Surrogate-model predictions

When Sn diffusing interstitially in corundum Al2O3 (space group R-3c) (q=+2) is calculated with ML-r2SCAN, the migration barrier is 2.58 eV. We ran estimated HSE06 on Mn migration by the interstitial mechanism in SiC (space group P63mc) (4H, charge -1) and found that its migration barrier is 2.44 eV.